compound, space group, case, method, remark, result
"orthorhombic Co₂Si(100) deposited on tetragonal Sr₄P₂O(001), coincidence cell 3", -, -, ML-r2SCAN+rVV10 with HSE06 band edges, this method failed a lab check, n-SBH 0.52 eV
ZnS₀.₁₈₇₅Se₀.₂₅Te₀.₅₆₂₅/Sn heterostructure grown on InP(110), -, -, ML-HSE06 + SOC, this method failed a lab check, barrier height for holes going from ZnS₀.₁₈₇₅Se₀.₂₅Te₀.₅₆₂₅ to Sn -0.98 eV
ReAgSr₂O₆, #14, substitutional Nb on the Re site (Nb_Re), ML-r2SCAN with HSE06 band edges, further charges may be stable, trap level Et − Ev (0/-) 0.51 eV
V₅Nb₂MgGe₁₀O₆, #146, -, ML-r2SCAN+U, without LO-TO splitting, maximum zone-center phonon frequency (no LO-TO splitting) 564 cm⁻¹
orthorhombic GdAlO₃(001)/4H SiC(112̄0) interface, -, -, ML-r2SCAN+rVV10 with HSE06 band edges, 4f levels left out, barrier height for holes going from GdAlO₃ to SiC -3.12 eV
Rh₇Pa₃Ge₄ (100), #12, -, ML-r2SCAN, -, E_vac − EF 3.88 eV
Ag₂RuTi₂ (001), #139, -, ML-r2SCAN, -, surface energy per unit area 1.04 J/m2
AlFe₄GeC₂, #187, "neutral vacant Al site (Va_Al), Al-rich chemical potentials", ML-r2SCAN, -, defect formation energy 1.85 eV
β-KBiS₂(101̄1)/cubic CaO(100) interface, -, -, ML-r2SCAN+rVV10, this method failed a lab check, separation work 0.40 J/m2
Mg₅Se₄Te, #71, substitutional Cl on the Se site (Cl_Se), ML-r2SCAN+rVV10 with HSE06 band edges, further charges may be stable, trap level Et − Ev (+/0) 1.81 eV
Fm-3m KCl(100) on P212121 BaSiO3(001), -, -, ML-r2SCAN+rVV10, this method failed a lab check, separation work 0.41 J/m2
NiSrRaS₃, #11, -, ML-r2SCAN+rVV10, without LO-TO splitting, maximum zone-center phonon frequency (no LO-TO splitting) 322 cm⁻¹
cubic GaSb(110)/β-BeO₂H₂(001) interface, -, -, ML-r2SCAN+rVV10, this method failed a lab check, separation work 0.33 J/m2
Nb₀.₈Y₀.₂O₂.₃ gate dielectric on GaN, -, -, ML-r2SCAN with hybrid band edges, a learned potential made the glass; this method failed a lab check, conduction-band offset ΔEc (Nb₀.₈Y₀.₂O₂.₃ relative to GaN) 0.94 eV
La₂Sb, #139, -, ML-r2SCAN, -, mean linear CTE at 300 K 11.7 ppm/K
Zn₉Ti₂Sc (101̄4), #166, -, ML-r2SCAN, -, E_vac − EF 4.12 eV
amorphous Si₀.₉₈La₀.₀₂O₁.₁N₀.₅₉, -, -, ML-r2SCAN with HSE06's shift, a learned potential made the glass; this method failed a lab check, estimated Tauc bandgap Eg 5.32 eV
MnLi₂C₂O₇F, #4, -, ML-r2SCAN+U, -, hole mass 13.4 m0
Ti₅TaGe₃N₃ (112̄2), #193, -, ML-r2SCAN, -, E_vac − EF 3.82 eV
γ′-Cu₃Al(001) deposited on rhombohedral RbHoS₂(101̄4), -, -, ML-r2SCAN+rVV10 with HSE06 band edges, this method failed a lab check; 4f levels left out, n-SBH 0.94 eV
As₂TeS₂ (100), #12, -, an ML model of the study of adsorption in HSE06 (starting from r2SCAN+rVV10's structures), -, adsorption energy E_ads of C at the HSE06 level 4.80 eV
ZrHf₂C₃ (213̄0), #190, -, ML-PBEsol, -, surface energy per unit area 2.70 J/m2
strontium copper tungstate, #12, "paired O-on-W and W-on-O antisites, charge: 0", ML-r2SCAN, -, E_f (close antisite pair) 9.68 eV
Ti6NiSb2, P-62m, -, ML-PBEsol + SOC, -, electrical resistivity at 300 K 71 micro-ohm cm